Q: What does ML-r2SCAN+rVV10 give for Cd and Mg on each other's sites in Mg4CdSe5 (P3m1) (charge: 0)?
A: The energy to exchange two nearby atoms is -0.2 eV.

Task: estimate the ML-DFT-r2SCAN result for Hg and Al on each other's sites in YbHgAl (P63mc) (charge: 0).
Answer: energy to exchange two nearby atoms 0.4 eV

Task: estimate the ML-r2SCAN+rVV10 result for the indium–tin anti-site defect pair in In2N4SnZn (I-42m, #121) (charge: 0).
Answer: energy to exchange two nearby atoms 0.1 eV

Task: estimate the ML-r2SCAN+rVV10 result for the oxygen–selenium anti-site defect pair in OSeW (P-3m1, #164) (charge: 0).
Answer: energy to exchange two nearby atoms 1.1 eV

Q: What does ML-DFT-r2SCAN give for the indium–iridium anti-site defect pair in InIrSc4 (F-43m, #216) (charge: 0)?
A: The energy to exchange two nearby atoms is 1.6 eV.

Q: What does ML-DFT-r2SCAN give for the cobalt–gallium anti-site defect pair in Co3Ga (Fm-3m, #225) (charge: 0)?
A: The energy to exchange two nearby atoms is 0.2 eV.

Q: What does ML-DFT-r2SCAN give for the actinium–scandium anti-site defect pair in AcO3Sc (C2/c, #15) (charge: 0)?
A: The energy to exchange two nearby atoms is 3.5 eV.

Q: What does ML-DFT-r2SCAN give for the mercury–gold anti-site defect pair in AuHgTl (C2/m, #12) (charge: 0)?
A: The energy to exchange two nearby atoms is 0.2 eV.

Q: What does ML-DFT-r2SCAN give for the yttrium–magnesium anti-site defect pair in MgY (Cmmm, #65) (charge: 0)?
A: The energy to exchange two nearby atoms is 1.0 eV.

Q: What does ML-r2SCAN+rVV10 give for Fe and Sr on each other's sites in Sr5Fe2O2 (P4/mmm) (charge: 0)?
A: The energy to exchange two nearby atoms is 3.7 eV.

Q: What does ML-DFT-r2SCAN give for As and Cd on each other's sites in Cs4HgCdAsP (R3m) (charge: 0)?
A: The energy to exchange two nearby atoms is 1.2 eV.

Q: What does ML-DFT-r2SCAN give for the aluminum–sodium anti-site defect pair in AlNaP2S6 (P-31c, #163) (charge: 0)?
A: The energy to exchange two nearby atoms is 2.1 eV.

Task: estimate the ML-DFT-r2SCAN result for the ruthenium–tantalum anti-site defect pair in RuTa8 (I4_1/a, #88) (charge: 0).
Answer: energy to exchange two nearby atoms 0.3 eV

Q: What does ML-DFT-r2SCAN give for the iron–silicon anti-site defect pair in Fe5LaScSi3 (R-3m, #166) (charge: 0)?
A: The energy to exchange two nearby atoms is 1.4 eV.

Task: estimate the ML-DFT-r2SCAN result for the ruthenium–scandium anti-site defect pair in NRuSc (P4_2/mmc, #131) (charge: 0).
Answer: energy to exchange two nearby atoms 3.8 eV

Task: estimate the ML-DFT-r2SCAN result for the magnesium–germanium anti-site defect pair in As3Ge2Mg2P (C2, #5) (charge: 0).
Answer: energy to exchange two nearby atoms 1.5 eV

Q: What does ML-DFT-r2SCAN give for the rubidium–niobium anti-site defect pair in BaNbO4Rb (P2_12_12_1, #19) (charge: 0)?
A: The energy to exchange two nearby atoms is 4.3 eV.

Q: What does ML-DFT-r2SCAN give for the cobalt–arsenic anti-site defect pair in Al2As2Co4Na (P4/mmm, #123) (charge: 0)?
A: The energy to exchange two nearby atoms is 2.6 eV.

Task: estimate the ML-DFT-r2SCAN result for the aluminum–palladium anti-site defect pair in Al2PdSc3 (P4/mmm, #123) (charge: 0).
Answer: energy to exchange two nearby atoms 0.2 eV

Q: What does ML-DFT-r2SCAN give for O and Cr on each other's sites in Ca3Cr2O8 (C2/c) (charge: 0)?
A: The energy to exchange two nearby atoms is 6.6 eV.

Q: What does ML-DFT-r2SCAN give for the yttrium–nickel anti-site defect pair in LaNNiY (P4/nmm, #129) (charge: 0)?
A: The energy to exchange two nearby atoms is 3.7 eV.

Q: What does ML-DFT-r2SCAN give for the arsenic–magnesium anti-site defect pair in AsMg2N3 (Cmc2_1, #36) (charge: 0)?
A: The energy to exchange two nearby atoms is 3.9 eV.

Q: What does ML-DFT-r2SCAN give for the gallium–indium anti-site defect pair in ordered In1.75Ga0.25O3 (C2/c, #15) (charge: 0)?
A: The energy to exchange two nearby atoms is 0.1 eV.

Task: estimate the ML-DFT-r2SCAN result for In and B on each other's sites in ZrInB (P-3m1) (charge: 0).
Answer: energy to exchange two nearby atoms 3.9 eV